Machine-learning estimates, not calculations

When the Cd–Ge complex (Cd<sub>Ga</sub>–Ge<sub>Ga</sub>) in beta-gallium oxide (space group C2/m) is calculated with ML-hybrid DFT (HSE06) (remark: shallow levels aren't counted), the ε(+/2+) − E<sub>v</sub> is 0.25 eV.